# Output of a DFT surrogate

formula	space group	case	functional	remark	result
Ba3Ga3N5	P-1	-	ML-r2SCAN	-	ε(0) 22.4
Ra₂Hf₄CuP₄O₂₁	C2/m	-	ML-r2SCAN	-	ΔHf -3.07 eV per atom
Ba2CuGa4Si3	P-4m2	-	ML-r2SCAN	-	plasma frequency ωp 3.83 eV
Ni₂Si on a F-terminated diamond(111) substrate	-	-	ML-r2SCAN with HSE06 band edges	this method failed a lab check	Ec − EF at the interface 0.94 eV
LaInSe3	P212121	(011) surface	ML-r2SCAN+rVV10	-	specific surface energy 0.61 J m-2
ReO₃ on an AlGaN₂(0001) substrate	-	-	ML-r2SCAN with HSE06 band edges	this method failed a lab check	Ec − EF at the interface 1.16 eV
monolayer Bi2Te3 on Sn(100)	-	-	ML-r2SCAN+rVV10 with HSE06 band edges	this method failed a lab check	Ec − EF at the interface -0.65 eV
Ti	P6/mmm	dilute Al solute	ML-r2SCAN	-	heat of solution ΔH_sol from the pure element -0.91 eV
Mg₂BaSe₃(110) slab	Cmc2₁	-	ML-r2SCAN	-	valence band maximum below the vacuum level 5.47 eV
glassy GeAsS (atomic ratio Ge:As:S = 48:27:25)	-	-	ML-r2SCAN+rVV10	a learned potential made the glass	Young's modulus of elasticity 46.4 GPa
glassy GeSeS (atomic ratio Ge:Se:S = 31:65:4)	-	-	ML-r2SCAN	a learned potential made the glass	zero-frequency dielectric constant 7.7
body-centered tetragonal In	-	dilute Se dopant	ML-r2SCAN	-	heat of solution ΔH_sol from the pure element -0.08 eV
glassy AsSeS (atomic ratio As:Se:S = 11:83:6)	-	-	ML-r2SCAN+rVV10	a learned potential made the glass	Young's modulus of elasticity 12.0 GPa
Sr₅Al₄Ge₃Sb₂Te₂O	P1̄	-	ML-r2SCAN+rVV10	-	isotropic average of the lattice thermal conductivity tensor at 300 K without isotopic disorder (phonon Boltzmann equation, r2SCAN meta-GGA) 2.37 W/(m·K)
K₅CuAs₂	Pba2	-	ML-r2SCAN+rVV10	-	direction-averaged coefficient of linear thermal expansion (CLTE) at 300 K 27.6 ppm/K
ZnGeN₂	Pna2₁	carbon on the nitrogen site	ML-HSE06	further charges may be stable	charge-state transition level (1−/0) referenced to the VBM 1.36 eV